KDyO2 (C2/c), O vacancy; ML-r2SCAN with HSE06 band edges (remark: further charges may be stable; 4f levels left out); donor level (0/+) above E_v: 4.21 eV
Au (111)/Al-ended V2AlC (0001) interface; ML-r2SCAN+rVV10 (remark: this method failed a lab check); W_sep: 3.06 J/m^2
trigonal MoHfN2 (P-3m1); ML-GGA-PBEsol; rigidity modulus: 149 GPa
orthorhombic WNb2Te3S6 (100) (Pmc21); ML-RPBE; ΔE_O (RPBE): 1.42 eV
Pnma NiGe (101) deposited on Immm Na2SO2 (001); ML-r2SCAN+rVV10 with HSE06 band edges (remark: this method failed a lab check); Φ_Bn: 2.39 eV
rhombohedral SnSc4S2 (R-3m); ML-r2SCAN+rVV10; incompressibility: 81 GPa
rhombohedral WTeO6 (R-3), at a temperature of 300 K; ML-r²SCAN; isotope-pure lattice thermal conductivity (LTC): 26.6 W m-1 K-1
P63/mmc Tb(0001) on R-3m CdCl2(0001); ML-r2SCAN+rVV10 with HSE06 band edges (remark: this method failed a lab check; 4f levels left out); Φ_Bn: 0.47 eV
triclinic CoIn5B6O18 (122) (P-1); ML-r²SCAN; hydrogen adsorption energy calculated with the r²SCAN functional: -1.48 eV
tetragonal VSc12O20 (I4/mcm); ML-r2SCAN+U (remark: without LO-TO splitting); highest optical phonon frequency at Γ: 754 cm-1
monoclinic platinum tetrafluoride (P2/c); ML-r2SCAN and HSE06; ε(0): 4.39
Sr7Ti5O17 (P4332); ML-HSE; estimated bandgap: 3.61 eV
orthorhombic Bi2Sn2Mg7 (Cmmm); ML-r²SCAN; rigidity modulus: 19.2 GPa
Fd-3m MgAl2O4 (100)/Pnma BaCu2S2 (100) junction; ML-r2SCAN+rVV10 (remark: this method failed a lab check); W_sep: 1.65 J/m^2
monoclinic NbBa2N3 (C2/c), native N interstitial (N_i); ML-HSE (remark: further charges may be stable); acceptor level (-/0) above E_v: 1.95 eV
Co (0001)/B2O3 (01−11) interface; ML-r2SCAN+rVV10 with HSE06 band edges; Φ_Bn: 3.38 eV
C2/m Ni3Sn4 (100) deposited on R-3m Ba2PCl (10-14); ML-r2SCAN+rVV10 with HSE06 band edges (remark: this method failed a lab check); Φ_Bn: 0.59 eV
orthorhombic sodium iridate (Cmcm); ML-r²SCAN; incompressibility: 75 GPa
ScRhAl (Pnma); ML-GGA-PBEsol; estimated bandgap: 0.00 eV
tetragonal PbGaAs (I4mm); ML-r2SCAN+rVV10; rigidity modulus: 20.4 GPa
P6/mmm YGa2(11-20) on F-43m BeS(110); ML-r2SCAN+rVV10 (remark: this method failed a lab check); W_sep: 0.79 J/m^2
Pm-3m ZrRu(110) on R-3c Ga2O3(01-12); ML-r2SCAN+rVV10 with HSE06 band edges (remark: this method failed a lab check); Φ_Bn: 0.57 eV
tetragonal SnCd2Se4 (P42/mbc); ML-r²SCAN; ΔE_f: -0.58 eV/atom
R-3m GeSb2Te4 (0001)/Fm-3m BaO (100) junction, coincidence cell 2; ML-r2SCAN+rVV10 (remark: this method failed a lab check); W_sep: 0.33 J/m^2
rhombohedral AlFe3Ta2Sb (R3m); ML-HSE; ΔE_f: -0.19 eV/atom
amorphous silicon tantalum yttrium oxynitride (Ta/(Si+Ta+Y) = 0.21, Y/(Si+Ta+Y) = 0.06, N/(N+O) = 0.24); an ML model of a learned potential; specific mass: 3.80 g/cm^3
amorphous Sb88Sc12 oxide; an ML model of a learned potential; specific mass: 4.33 g/cm^3
junction between β-Al0.75In0.5Ga0.75O3 and β-(Al0.75Ga0.25)2O3 on β-Al1.5In0.5O3(−201); an ML model of a dielectric-dependent hybrid + SOC (remark: this method failed a lab check); conduction band discontinuity ΔE_c (positive if higher in β-Al1.5Ga0.5O3): 0.97 eV
triclinic AuCu2SiTeSe3 (P1), temperature: 300; ML-r2SCAN+rVV10; Tr(κ_L)/3 of the isotopically pure material at room temperature (BTE, r2SCAN functional): 0.74 W m-1 K-1
monoclinic CoCdO2 (P21/m); ML-r2SCAN+U; rigidity modulus: 42.7 GPa
amorphous Sb82Ca18 oxynitride with 27% N; ML-r²SCAN (remark: a learned potential made the glass); form. energy: -1.48 eV/atom
monoclinic OsFeGa2O6 (Cc); ML-r2SCAN+U (remark: without LO-TO splitting); highest optical phonon frequency at Γ: 752 cm-1